| Crystal | Space group | Theory | Predicted direct band gap [eV] |
|---|---|---|---|
| K12Zn4CdTe3As16 | R3m | ML-DFT-HSE06 | 1.45 |
| hexagonal Ga$_3$Al$_{10}$Be$_2$CN$_{13}$ | P6$_3$cm | ML-DFT-HSE06 | 4.62 |